Machine-learning estimates, not calculations

According to surrogate r2SCAN+rVV10, Pm-3m YPd3(111) on Pm-3m SrHg(110) has a work of separation of 2 J m-2.
At the surrogate r2SCAN+rVV10 level, RbLaO₂(0001) [R3̄m] with a CaZn₂As₂(101̄1) [P3̄m1] overlayer shows a work of separation of 0.2 J m-2.
At the surrogate r2SCAN+rVV10 level, SrCaSi(100) [Pnma] with a Ca₄Bi₂O(001) [I4/mmm] overlayer shows a work of separation of 0.9 J m-2.
At the surrogate r2SCAN+rVV10 level, K(110) on MgO(001) (rock salt structure) (remark: this method failed a lab check: a work of adhesion's change between two substrates) shows a work of separation of 0.2 J m-2.
According to surrogate r2SCAN+rVV10, Pd₂Si(112̄1) [P6̄2m] with a ZrIr₃(111) [Pm3̄m] overlayer has a work of separation of 4.2 J m-2.
At the surrogate r2SCAN+rVV10 level, BaS(100) [Fm3̄m] with a ZnGa₂S₄(100) [I4̄] overlayer shows a work of separation of 0.3 J m-2.
According to surrogate r2SCAN+rVV10, the Au(001)/Re-ended rhenium diboride-structured ReB₂(0001) interface (remark: this method has passed no lab check, and failed one on pairs that react) has a work of separation of 3.6 J m-2.
At the surrogate r2SCAN+rVV10 level, GaN(112̄0) [P6₃mc] with a Na(110) [Im3̄m] overlayer (remark: this method failed a lab check: work of separation) shows a work of separation of 0.9 J m-2.
At the surrogate r2SCAN+rVV10 level, NbGa₃(101) [I4/mmm] with a ZrIr₃(111) [Pm3̄m] overlayer shows a work of separation of 4.2 J m-2.
According to surrogate r2SCAN+rVV10, GaN(0001)B [P6₃mc] with a ZrO₂(111) [Fm3̄m] overlayer has a work of separation of 2.5 J m-2.
According to surrogate r2SCAN+rVV10, SnSe₂(0001) [P3̄m1] with a KZnF₃(100) [Pm3̄m] overlayer has a work of separation of 0.3 J m-2.
According to surrogate r2SCAN+rVV10, Ta₃N₅(001) [Cmcm] with a MoO₂(100) [P4₂/mnm] overlayer (remark: this method failed a lab check: work of separation) has a work of separation of 1.3 J m-2.